ML-DFT-r2SCAN gives WHfSi (I4/mmm) a bulk modulus B of 201 GPa. ML-r2SCAN+rVV10 shifted to the HSE06 gap predicts that Ag2HfS3 (P21/m) has a long-wavelength birefringence of 0.190.